| formula | symmetry | system | theory | formation energy [eV] |
|---|---|---|---|---|
| Co2Pt5Cu | I4/mmm, No. 139 | neutral platinum vacancy, Pt-rich | ML-DFT (r2SCAN) | 1.48 |